Estimates for ideal, clean interfaces

Within ML-estimated r2SCAN+rVV10, a film of cubic TiN(100) on D019 Ti3Al(0001) is found to have a work of separation of 2.56 J/m2.

Within ML-estimated r2SCAN+rVV10, a film of hexagonal WC(11-20) on monoclinic Ta6S(100) is found to have a work of separation of 4.29 J/m2.

Within ML-estimated r2SCAN+rVV10, P4/nmm TaMoN(001) on Pbcn FeAl3Si2(001) is found to have a work of separation of 2.24 J/m2.

a film of tetragonal Hf2Si(211) on tetragonal CuAu(110) was studied in ML-estimated r2SCAN+rVV10, where its work of separation equals 3.69 J/m2.

Within ML-estimated r2SCAN+rVV10, a film of cubic BaMoO3(110) on tetragonal InGaP2(100) [zincblende (110)] (remark: this method failed a lab check: work of separation) is found to have a work of separation of 1.31 J/m2.

Within ML-estimated r2SCAN+rVV10, a film of body-centered cubic Mo(100) on cubic ThN(100) is found to have a work of separation of 3.07 J/m2.

Within ML-estimated r2SCAN+rVV10, P63/mmc Ru(10-11) on Cmc21 Si2N2O(100) (remark: this method failed a lab check: work of separation) is found to have a work of separation of 2.78 J/m2.

a film of cubic Th3P4(110) on rhombohedral KDyS2(10-14) was studied in ML-estimated r2SCAN+rVV10, where its work of separation equals 0.82 J/m2.

Within ML-estimated r2SCAN+rVV10, Imma Zn2SnO4(010) [spinel (110)] on I-42d CuGaTe2(110) is found to have a work of separation of 1.17 J/m2.

Cmce KO(110) on P-3m1 SnS2(0001) was studied in ML-estimated r2SCAN+rVV10, where its work of separation equals 0.53 J/m2.

Within ML-estimated r2SCAN+rVV10, Cmcm TaB(001) on I4/mmm In(101) is found to have a work of separation of 2.56 J/m2.

Within ML-estimated r2SCAN+rVV10, a film of fluorite-type PtIn2(110) on orthorhombic ThSe2(100) (remark: this method failed a lab check: work of separation) is found to have a work of separation of 0.71 J/m2.